Rough figures, taken from calculations and perturbed at random

At the approximate HSE06 level, the nearest-neighbour configuration of H at an interstitial site and one C atom in place of a host Al atom in α-Al2O3 [R-3c] shows a binding energy (positive if they attract) (Fermi level at mid-gap) of 2.71 eV.
According to approximate HSE06, the 1NN complex of one N atom in place of a host C atom with Cl substituting for C in 4H-SiC has a ε(+2/+1) above the valence band maximum of 2.28 eV.
According to approximate HSE06, an extra F atom between lattice sites adjacent to the Ge_Ga substitutional defect in wurtzite GaN has a +2/0 charge-state transition energy above the VBM of 0.55 eV.
According to approximate HSE06, the Y_Ge-V_O pair in α-quartz GeO2 (remark: Y_Ge can rearrange into a lower defect) has a binding energy (positive if they attract) (between neutral defects) of 2.22 eV.
According to approximate HSE06, the S_O-W_Hf pair in monoclinic HfO2 [P21/c] (remark: a level of S_O–W_Hf may be missing) has a complex binding energy, S_O(+2) + W_Hf(+2) → S_O–W_Hf(+4) of -0.83 eV.
At the approximate HSE06 level, a nearest-neighbor pair of O in place of one N atom and Mg substituting for B in c-BN shows a binding energy for E_F pinned at the conduction band's bottom of 1.02 eV.
At the approximate HSE06 level, In substituting for Ga as a nearest neighbour of In occupying one Ga site in β-Ga2O3 [C2/m] shows a binding energy for all-neutral constituents of 0.63 eV.
According to approximate HSE06, Sn on C's site next to interstitial C in cubic diamond (C) (remark: Sn_C–C_i(0) may not be converged) has a binding energy in the neutral charge state of 1.7 eV.
At the approximate HSE06 level, one C atom in place of a host Si atom and substitutional S on the O site on neighbouring sites in α-quartz SiO2 [P3221] (remark: C_Si–S_O can rearrange into a lower defect) shows a binding energy (positive if they attract) (C_Si(0) + S_O(0) + e⁻ → C_Si–S_O(-1)) of 1.51 eV.
At the approximate HSE06 level, C on O's site next to La on Zr's site in monoclinic ZrO2 shows a position of the -1/-3 level above the VBM of 3.69 eV.
According to approximate HSE06, the nearest-neighbour pair of substitutional Sb on the Si site and F at an interstitial site in diamond cubic Si has a transition level above valence band (+2/0) of 0.29 eV.
At the approximate HSE06 level, P on Si's site next to a vacancy of O in HfSiO4 [I41/amd] shows a stabilization energy of the pair in P_Si(-1) + v_O(0) → P_Si–v_O(-1) of 1.08 eV.
According to approximate HSE06, Al on Hf's site next to Y on Hf's site in HfZrO4 [Pc] (an ordered alloy) has a binding energy of the -2 complex of -0.45 eV.
According to approximate HSE06, Zn on Al's site next to interstitial H in wurtzite AlN [P63mc] has a stabilization energy of the pair in Zn_Al(-1) + H_i(+1) → Zn_Al–H_i(0) of 1.1 eV.
According to approximate r2SCAN, the As_P-V_P pair [+1] in GaP (zinc-blende) has a hopping barrier for long-range diffusion (in all three dimensions) of 2.91 eV.
At the approximate HSE06 level, the nearest-neighbour configuration of an empty Ga lattice site and one Zn atom in place of a host Ga atom in crystalline InGaZnO4, with Ga and Zn ordered in rows (remark: the host may rearrange around Zn_Ga–v_Ga(0); the host may rearrange around v_Ga(0); v_Ga can rearrange into a lower defect) shows a charge-conserving binding energy for Zn_Ga(0) + v_Ga(0) → Zn_Ga–v_Ga(0) of 1.05 eV.
At the approximate r2SCAN level, the +3 state of Fe atom at an interstitial site in rutile SnO2 (unpaired electrons: 5) shows a migration energy (along [0 0 1]) of 0.3 eV.